Within ML-r2SCAN+rVV10, RhVS3 (Pnma) is found to have an E_f of -0.86 eV/atom.
Within ML-r2SCAN+rVV10, CrTa3Se8 (R-3m) is found to have a ħω_p of 2.71 eV.
A neutral vacancy on the nickel sublattice (V_Ni) in CaNi2N2 (I4/mmm) (under nickel-rich conditions) was studied in ML-r2SCAN, where its defect formation energy equals 1.06 eV.
amorphous Si/Y-doped ZrO2 (12 cation % Si and 8 cation % Y) was studied in ML-r2SCAN+rVV10 (remark: a learned potential made the glass), where its formation energy per atom equals -3.60 eV/atom.
Within ML-HSE06, Ga6SnSb2Te4Se3 (Cm) is found to have a predicted E_gap of 1.12 eV.
A (001)-oriented surface of Cs2PaF7 (C2/c) was studied in ML-r2SCAN, where its surface energy per unit area equals 0.21 J/m^2.
Sc3TiTe2 (P-3m1) was studied in ML-r2SCAN, where its E_f equals -0.79 eV/atom.
Within ML-BEEF-vdW, on RPBE's structures, a (101)-oriented surface of Ta4Al5 (I4/mmm) is found to have a BEEF-vdW adsorption energy of CO of -2.05 eV.